# Learned estimates of DFT results for real and hypothetical materials

Q: What does ML-r2SCAN give for Dy2AsTe(100) surface (space group I4_1/amd, #141)?
A: The E_vac − EF is 3.05 eV.